Machine-learning estimates, not calculations

estimated r2SCAN+rVV10 gives MgSe(100) [Fm$\bar{3}$m] covered by TaP(101) [I4$_{1}$md] (remark: this method failed a lab check: work of separation) a separation work of 0.8 J/m². estimated r2SCAN+rVV10 gives Fe$_{2}$O$_{3}$(0001) [R$\bar{3}$c] covered by Li(111) [Im$\bar{3}$m] (remark: this method failed a lab check: work of separation) a separation work of 3.3 J/m². estimated r2SCAN+rVV10 gives RbNdSe$_{2}$(0001) [R$\bar{3}$m] covered by SmRh(111) [Pm$\bar{3}$m] (remark: this method failed a lab check: work of separation) a separation work of 0.6 J/m². estimated r2SCAN+rVV10 gives P-3m1 Co2AlSi2(01-11) on Pnma NdScO3(101) (remark: this method failed a lab check: work of separation) a separation work of 1.6 J/m². estimated r2SCAN+rVV10 gives TiRu(110) [Pm$\bar{3}$m] covered by Lu(10$\bar{1}$1) [P6$_{3}$/mmc] a separation work of 3.6 J/m². estimated r2SCAN+rVV10 predicts that P-4m2 InGaP2(100) [zincblende (110)] on P63/mmc AgAlO2(10-10) has a separation work of 0.8 J/m². estimated r2SCAN+rVV10 gives YGe(001) [Cmcm] covered by Ru(0001) [P6$_{3}$/mmc] a separation work of 3.1 J/m². estimated r2SCAN+rVV10 predicts that Cs$_{2}$PbCl$_{6}$(100) [Fm$\bar{3}$m] covered by Ag(100) [Fm$\bar{3}$m] (remark: this method failed a lab check: work of separation) has a separation work of 0.3 J/m². estimated r2SCAN+rVV10 predicts that In$_{2}$Si$_{2}$O$_{7}$(110) [C2/m] covered by La(0001) [P6$_{3}$/mmc] (remark: this method failed a lab check: work of separation) has a separation work of 2.8 J/m². estimated r2SCAN+rVV10 gives NaI(110) [Fm$\bar{3}$m] covered by MoTe$_{2}$(0001) [P6$_{3}$/mmc] a separation work of 0.2 J/m². estimated r2SCAN+rVV10 gives HfZrO$_{4}$(102) [P2$_{1}$] [ferroelectric hafnia (210)] covered by GeO$_{2}$(10$\bar{1}$0) [P3$_{1}$21] a separation work of 2.9 J/m². estimated r2SCAN+rVV10 predicts that ZrNi$_{3}$(0001) [P6$_{3}$/mmc] covered by ZrW$_{2}$(111) [Fd$\bar{3}$m] has a separation work of 5 J/m². estimated r2SCAN+rVV10 predicts that AgGaTe$_{2}$(101) [I$\bar{4}$2d] covered by PdGe(011) [Pnma] (remark: this method failed a lab check: work of separation) has a separation work of 0.9 J/m². estimated r2SCAN+rVV10 gives Cr(110) on WSi2(110) (molybdenum disilicide structure) (remark: this method has passed no lab check, and failed one on pairs that react) an ideal work of separation (W$_{sep}$) of 4.6 J/m². estimated r2SCAN+rVV10 gives Cu$_{2}$SnTe$_{3}$(101) [Imm2] covered by NbP(103) [I4$_{1}$md] a separation work of 1.1 J/m². estimated r2SCAN+rVV10 gives AgIn$_{5}$Se$_{8}$(001) [P$\bar{4}$2m] covered by LaCuO$_{2}$(01$\bar{1}$2) [R$\bar{3}$m] a separation work of 0.5 J/m².